Machine-learning estimates, not calculations

[ML-r²SCAN+rVV10] rhombohedral RbLuS2 (10-14)/rhombohedral Bi2Te3 (0001) junction: work of separation = 0.3 J/m²
[ML-r²SCAN+rVV10] Pm-3m LuPd(100) on P63/mmc AuSn(10-11): work of separation = 3.1 J/m²
[ML-r²SCAN+rVV10] CuAu(101) on TiAl-ended Ti3AlC(111) (antiperovskite structure) (remark: this method has passed no lab check, and failed one on pairs that react): work of separation = 3.6 J/m²
[ML-r²SCAN+rVV10] MgB2 (10−11)–Ni (001) interface (remark: this method has passed no lab check, and failed one on pairs that react): work of separation = 4.2 J/m²
[ML-r²SCAN+rVV10] orthorhombic Al4CO4 (110)/orthorhombic SrCaSi (100) junction: work of separation = 1.7 J/m²
[ML-r²SCAN+rVV10] orthorhombic Nb3B4 (001)/monoclinic LuNbO4 (010) junction (remark: this method failed a lab check: work of separation): work of separation = 1.8 J/m²
[ML-r²SCAN+rVV10] P63/mmc Nb4AlC3(0001) on F-43m AlAs(110) (remark: this method failed a lab check: work of separation): work of separation = 2.7 J/m²
[ML-r²SCAN+rVV10] hexagonal ZrB2 (10-11)/tetragonal Zr2Ni (211) junction: work of separation = 3.9 J/m²
[ML-r²SCAN+rVV10] tetragonal Mo2B (211)/cubic ScAl3 (100) junction: work of separation = 3.9 J/m²
[ML-r²SCAN+rVV10] fcc Cu (111)/tetragonal CdZnTe2 (112) [zincblende (110)] junction (remark: this method failed a lab check: work of separation): work of separation = 1.2 J/m²
[ML-r²SCAN+rVV10] cubic LaB6 (111)/orthorhombic OsP2 (001) junction (remark: this method failed a lab check: work of separation): work of separation = 2.4 J/m²
[ML-r²SCAN+rVV10] orthorhombic SrSnO3 (010)/orthorhombic LaYO3 (100) junction: work of separation = 1.6 J/m²
[ML-r²SCAN+rVV10] P-4m2 AlInAs2(001) [zincblende (100)] on P4/nmm LaCuOS(001): work of separation = 1.7 J/m²
[ML-r²SCAN+rVV10] ferroelectric orthorhombic ZrO2 (100)/tetragonal Cu2ZnGeS4 (001) junction: work of separation = 1 J/m²
[ML-r²SCAN+rVV10] P4/mmm TaRu(110) on R-3 Y6WO12(10-11) (remark: this method failed a lab check: work of separation): work of separation = 2.6 J/m²
[ML-r²SCAN+rVV10] hexagonal SrPd5 (10-10)/monoclinic TiS3 (001) junction (remark: this method failed a lab check: work of separation): work of separation = 1.3 J/m²
[ML-r²SCAN+rVV10] Fddd TiSi2(001) on Pnma TiSi(001): work of separation = 2.8 J/m²
[ML-r²SCAN+rVV10] hexagonal PdTe (10-10)/tetragonal Ta2Ni (110) junction: work of separation = 3.3 J/m²
[ML-r²SCAN+rVV10] B2 PrMg (110)/rhombohedral Bi (01-12) junction: work of separation = 1.6 J/m²
[ML-r²SCAN+rVV10] tetragonal TaO2 (110)/fcc Ni (111) junction: work of separation = 2 J/m²
[ML-r²SCAN+rVV10] I4/mmm In(001) on Fd-3m Si(111) (remark: this method failed a lab check: work of separation): work of separation = 1.8 J/m²
[ML-r²SCAN+rVV10] P-62m Pt2Ge(10-11) on Pm-3m TiRu(100): work of separation = 4.9 J/m²
[ML-r²SCAN+rVV10] Fm-3m LuN(100) on I4/mmm Na2HgO2(110): work of separation = 1 J/m²
[ML-r²SCAN+rVV10] tetragonal W2B (101)/η′-Cu6Sn5 (001) junction: work of separation = 3.6 J/m²
[ML-r²SCAN+rVV10] cubic LuS (100)/cubic AlP (110) junction (remark: this method failed a lab check: work of separation): work of separation = 1.1 J/m²
[ML-r²SCAN+rVV10] trigonal Ag2F (10-10)/trigonal Ag2BaS2 (0001) junction (remark: this method failed a lab check: work of separation): work of separation = 1 J/m²
[ML-r²SCAN+rVV10] cubic GaN (111)A/trigonal MgCl2 (0001) junction: work of separation = 0.3 J/m²
[ML-r²SCAN+rVV10] tetragonal Nb5Si3 (101)/rhombohedral B13C2 (0001) junction: work of separation = 4.2 J/m²
[ML-r²SCAN+rVV10] MoO2 (100)–CoAl (110) interface (remark: this method has passed no lab check, and failed one on pairs that react): work of separation = 2.2 J/m²
[ML-r²SCAN+rVV10] hexagonal AlN (10-10)/trigonal CaCd2P2 (10-11) junction: work of separation = 1.1 J/m²
[ML-r²SCAN+rVV10] δ-NbN (100)/fcc Co (110) junction: work of separation = 2.5 J/m²
[ML-r²SCAN+rVV10] Fm-3m K2PtCl6(110) on P21/c Ba3As14(010): work of separation = 0.6 J/m²